ML estimates for materials that may not exist (not first-principles results).

* orthorhombic F₆PbSr in Amm2, no. 38: ML-r²SCAN optical dielectric constant calculated with r2SCAN 2.56
* tetragonal Ba₃O₁₂Sc₂SrTa₂ in P4₂/mcm, no. 132: ML-r2SCAN and HSE06 electronic contribution to the dielectric constant 4.24
* double perovskite La₂O₆TiZn: ML-HSE electronic contribution to the dielectric constant 4.73
* orthorhombic Cs₇F₄₀Sb₂Sc₇Sr in P2₁2₁2₁, no. 19: ML-r²SCAN optical dielectric constant calculated with r2SCAN 2.11
* trigonal InO₈RbSe₂ in P3̄m1, no. 164: ML-HSE electronic contribution to the dielectric constant 2.51
* orthorhombic SSe₂Y₂ in Immm, no. 71: ML-HSE electronic contribution to the dielectric constant 5.94
* orthorhombic BiO₉P₃ in C222₁, no. 20: ML-r²SCAN optical dielectric constant calculated with r2SCAN 3.02
* CsNaCrAgF6 in P1: ML-HSE electronic contribution to the dielectric constant 2.32